Estimated by a model fitted to DFT

crystal & symmetry & system & theory & result \\
\hline
cubic Sc$_{2}$O$_{3}$ & Ia$\bar{3}$, no. 206 & V$_{Sc}$-Mg$_{Sc}$ pair & surrogate hybrid DFT (HSE06) & E$_{bind}$ (E$_{F}$ at midgap, positive means attraction) -0.64 eV \\
Si & - & N$_{i}$-F$_{i}$ pair & ML-hybrid DFT (HSE06) & E$_{bind}$ (E$_{F}$ at the VBM, positive means attraction) 0.79 eV \\
cubic diamond (C) & - & Mn$_{i}$-Cl$_{i}$ pair & ML-estimated hybrid DFT (HSE06) & E$_{bind}$ (Cl$_{i}^{•}$ + Mn$_{i}^{•}$ -> (Cl$_{i}$–Mn$_{i}$)$^{••}$, positive means attraction) 1.16 eV \\
m-ZrO$_{2}$ & - & P$_{O}$-Ga$_{Zr}$ pair & estimated hybrid DFT (HSE06) & E$_{bind}$ (Ga$_{Zr}$′ + P$_{O}$′ -> (Ga$_{Zr}$–P$_{O}$)′′, positive means attraction) 0.79 eV \\